| compound | space group | functional | result |
|---|---|---|---|
| tetragonal Ga5CoCa | No. 123 | ML-r2SCAN | reflectivity for light of wavelength 650 nm 60.1 % |
| hexagonal MnY4Si3O13 | No. 173 | ML-r2SCAN+U shifted to the HSE06 gap | refractive index in the long-wavelength limit 1.82 |